Estimated by a model fitted to DFT

ML-estimated HSE06 run on bixbyite In2O3, single Be atom replacing In adjacent to W substituting for In finished: fixed-charge binding energy (q = +2) = 1.45 eV